Surrogate-model predictions

1. Ti2N(110) covered by CuZn(110): surrogate r2SCAN+rVV10 (remark: this method has passed no lab check, and failed one on pairs that react) work of interfacial separation per unit area 2.89 J m⁻²
2. hexagonal LaGa2(0001)/rhombohedral CaCN2(01-12) interface: surrogate r2SCAN+rVV10 (remark: this method failed a lab check: work of separation) interface separation energy 0.98 J m⁻²
3. α-Al(110)/tetragonal LaCuOSe(102) interface: surrogate r2SCAN+rVV10 (remark: this method failed a lab check: work of separation) interface separation energy 1.2 J m⁻²
4. cubic TiRu(110)/cubic TiW(111) [bcc (111)] interface: surrogate r2SCAN+rVV10 interface separation energy 4.35 J m⁻²
5. Pm-3n Nb3Au(100) on Pca21 ZrO2(110): surrogate r2SCAN+rVV10 (remark: this method failed a lab check: work of separation) interface separation energy 2.44 J m⁻²
6. cubic LaPb3(100)/cubic OsSi(100) interface: surrogate r2SCAN+rVV10 (remark: this method failed a lab check: work of separation) interface separation energy 2.97 J m⁻²
7. P6/mmm AlB2(0001) on Pm-3m CoAl(111): surrogate r2SCAN+rVV10 interface separation energy 4.56 J m⁻²
8. cubic TaN(100)/cubic K2PtCl6(100) interface: surrogate r2SCAN+rVV10 (remark: this method failed a lab check: work of separation) interface separation energy 0.5 J m⁻²